Estimated by a model fitted to DFT

estimated r²SCAN+rVV10 predicts that a hexagonal MgB2(10-11)/tetragonal CoGa3(111) stack has a work of separation of 1.95 J/m².
estimated r²SCAN+rVV10 gives a trigonal Ta2C(0001)/cubic InAs(110) stack (remark: this method failed a lab check: work of separation) a work of separation of 2.6 J/m².
estimated r²SCAN+rVV10 gives a B20 PdGa(110)/β-W(100) stack a work of separation of 4.12 J/m².
estimated r²SCAN+rVV10 gives Fd-3m Ge(110) on R-3m KYS2(10-14) a work of separation of 0.62 J/m².
estimated r²SCAN+rVV10 gives F-43m CdS(110) on R-3m KTbS2(10-14) a work of separation of 0.6 J/m².
estimated r²SCAN+rVV10 predicts that a tetragonal CaMoO4(001)/rock-salt CdO(100) stack has a work of separation of 0.54 J/m².
estimated r²SCAN+rVV10 predicts that an orthorhombic CoB(210)/α-Ta(110) stack has a work of separation of 5.22 J/m².
estimated r²SCAN+rVV10 gives a cubic LaTe(100)/tetragonal TaAs(101) stack a work of separation of 2.03 J/m².
estimated r²SCAN+rVV10 predicts that a cubic YSb(100)/CrB-type TaB(001) stack has a work of separation of 2.59 J/m².
estimated r²SCAN+rVV10 gives a Chevrel-phase Mo3Te4(10-11)/monoclinic Nb2Se3(10-1) stack a work of separation of 0.38 J/m².
estimated r²SCAN+rVV10 gives P-3m1 Ta2C(01-11) on Pnma LaGaO3(110) (remark: this method failed a lab check: work of separation) a work of separation of 2 J/m².
estimated r²SCAN+rVV10 gives a cubic Sc3InN(110)/L21 Co2FeAl(110) stack a work of separation of 2.46 J/m².